- Sn2GeO6 (C2/m): ML-r2SCAN+rVV10 CBM effective mass 0.261 mₑ